# Approximate values from a learned model for real and hypothetical materials

ML-r2SCAN meta-GGA run on rhombohedral Ga3MnAl2 [R-3m] finished: compression modulus = 82 GPa
ML-r2SCAN meta-GGA run on triclinic In2Ag5La [P1] finished: compression modulus = 75 GPa
ML-r2SCAN meta-GGA run on AuTi4Te8 [P3m1] finished: compression modulus = 34 GPa
ML-r2SCAN meta-GGA run on orthorhombic Al4AuIrSr2 [Amm2] finished: compression modulus = 61 GPa